Output of a DFT surrogate (not calculations)

Crystal & Space group & Functional & Hole mass [m_e] \\
\hline
Mo3 O4 S2 & P3m1, trigonal & ML-r²SCAN+rVV10 & 1.33 \\
Hg1 Mg3 S4 Se12 Y8 & P2$_{1}$/m, monoclinic & ML-r²SCAN+rVV10 & 0.90 \\
Ag1 As2 Na5 & P6$_{3}$/mmc, hexagonal & ML-DFT-r2SCAN & 1.41 \\
TeH$_{14}$C$_{16}$Br$_{2}$N$_{4}$ & P$\bar{1}$, triclinic & ML-r²SCAN+rVV10 & 5.6 \\
Ag1 S8 Y5 & I$\bar{4}$, tetragonal & ML-DFT-r2SCAN & 1.34 \\
Cs1 Mo6 Rb2 Se11 Te22 W6 & R$\bar{3}$, rhombohedral & ML-r²SCAN+U & 3.12 \\
Al10 C3 N7 Sc1 & P$\bar{1}$, triclinic & ML-DFT-r2SCAN & 1.50 \\
Al1 Ba1 F1 O3 Sr1 & P$\bar{1}$, triclinic & ML-DFT-r2SCAN & 4.1 \\